Approximate values from a learned model for materials that may not exist (not simulated directly).

Compound, Space group, Method, Result
C4Tl6Br7Sr, "P2_1, No. 4", ML-HSE06 hybrid DFT, high-frequency dielectric constant ε∞ 4.84
BaSr2Y4SnS10, P21/c, "ML-r2SCAN+rVV10, quasi-harmonic to first order", r2SCAN-calculated average linear thermal expansivity at T = 300 K 11.8 ×10⁻⁶ K⁻¹